Immm LiC(101) on Fm-3m LiI(110) | ML-r2SCAN+rVV10 with HSE06 band edges | valence band offset (film relative to the substrate): -1.26 eV